Read every value below as a machine-learned estimate of what the stated method would give, not as a calculation or measurement. Some random noise has been added.

For reference, the estimated HSE06 pairwise binding energy for O at a site normally held by S paired with the Na adatom at nearest-neighbour distance in monolayer MoS2 (remark: all defects neutral) is 1.0 eV.
The table lists the estimated r2SCAN solute segregation energy (energy with the dopant at its preferred interface site less that with it in the semiconductor) for the Sn_Si substitutional defect at the Hf5Ge3 (Mn5Si3 type)/SiGe(110) interface (remark: an idealized interface) as -0.53 eV.
Within the estimated r2SCAN approximation, the segregation energy for a single Ta interstitial at the LaGe/Si(001) interface (remark: an idealized interface) takes the value -1.27 eV.
Our estimated HSE06 estimate of the association energy (isolated defects minus complex) for neutral defects for an As_Ti-W_i pair in rutile (titanium dioxide) is about 1.0 eV.
The estimated HSE06 incremental interstitial binding energy for the defect in Ge made by adding Hf at an interstitial site to a vacancy with four Zn on neighbouring lattice sites (remark: all defects neutral) is about 2.4 eV.
The estimated HSE06 prediction for the E_b (isolated defects minus complex) for neutral pair from neutral constituents of a defect pair of a Ca substitutional and Nb at an interstitial site in diamond cubic silicon (Fd-3m, No. 227) is 2.5 eV.
The entry for B substituting for Ge located at the Ge(001)/Ga boundary (remark: an idealized interface) records the estimated r2SCAN solute segregation energy (energy with the dopant at its preferred interface site less that with it in the semiconductor) as about 0.4 eV.
The estimated HSE06 binding energy of the complex (neutral pair from neutral constituents, energy released on pairing) for a S interstitial defect next to a B interstitial defect in dicopper oxide (Cu2O) (Pn-3m) is 2.20 eV.
[estimated HSE06] The binding energy of the complex (isolated defects minus complex) for neutral pair from neutral constituents for Fe on Ce's site next to Na on Ce's site in ceria (CeO2) (Fm-3m) is 1.01 eV.
Estimated HSE06 predicts the neutral-interstitial binding energy for the Bi2V complex in diamond cubic elemental silicon with interstitial O attached to be about 2.4 eV.
With the estimated r2SCAN functional, the relaxed work of separation (cost per unit area of detaching the film, with the impurity on the more favourable face) for a layer of Au(001) on a substrate of SnO2(100) with 0.18 ML of Zr sandwiched between them (remark: not checked against measurements) works out to 0.1 J/m².
Here the segregation energy (final minus initial energy as the dopant leaves the semiconductor interior for the best interface site) for the Ni3Ge/Si(110) heterointerface hosting Al on the Si sublattice (remark: an idealized interface) is given by estimated r2SCAN as -1.3 eV.
